Machine-learning estimates, not calculations

estimated r2SCAN gives interstitially diffusing P in charge state +5 in MgO (rock-salt) a migration barrier of 3.38 eV.

ML-predicted HSE06 predicts that substitutional Al on the Hf sublattice next to an extra, interstitial Mn atom in HfO2 (Pca21) has a binding energy associated with Al_Hf(-1) + Mn_i(0) → Al_Hf–Mn_i(-1) of 0.63 eV.

ML-predicted HSE06 gives B at a Ti site next to Hf in place of one Ti atom in tetragonal SrTiO3 (I4/mcm) (remark: shallow levels aren't counted) a depth of the +1/0 level below the CBM of 2.83 eV.

ML-estimated HSE06 gives the N_C-Zn_C pair in zinc-blende SiC a binding energy (positive if they attract) (N_C(+1) + Zn_C(+1) → N_C–Zn_C(+2)) of 0.03 eV.

ML-estimated r2SCAN gives interstitially diffusing Ba in charge state +2 in GeO2 (P42/mnm) (rutile) a kinetic barrier to long-range diffusion of 1.62 eV.

ML-estimated HSE06 gives an interstitial Cr atom adjacent to Li at a site normally held by Si in beta-Si3N4 (P63/m) (remark: shallow levels aren't counted) a distance of the -2/-3 level below the conduction band of 0.16 eV.

ML-estimated HSE06 gives Hf in place of one Cd atom next to Si replacing a Cd atom in zinc-blende CdTe (remark: shallow levels aren't counted) a (+4/+2) level measured from the valence band maximum of 0.7 eV.

estimated HSE06 gives the Y_Hf-V_Hf complex in HfSiO4 (I41/amd) (remark: shallow levels aren't counted) a position of the -3/-5 level above the VBM of 2.51 eV.

estimated HSE06 predicts that one Mn atom in an interstitial position and substitutional S on the As site on neighbouring sites in zinc-blende GaAs has a binding energy of the complex formed via S_As(+1) + Mn_i(0) + e⁻ → S_As–Mn_i(0) of 0.3 eV.

surrogate HSE06 predicts that the 1NN complex of an interstitial Li atom with Ti occupying one Zn site in wurtzite ZnO (P63mc) (remark: shallow levels aren't counted) has a +3/+2 level relative to the VBM of 1.86 eV.

ML-predicted HSE06 predicts that a complex of a C_i interstitial and interstitial H in wurtzite GaN (P63mc) (remark: shallow levels aren't counted) has a +1/0 transition level relative to the CBM (downward) of 1.08 eV.

estimated HSE06 gives the Ag_Ca-C_i complex in CaF2 (Fm-3m) a binding energy of the -3 complex of 0.17 eV.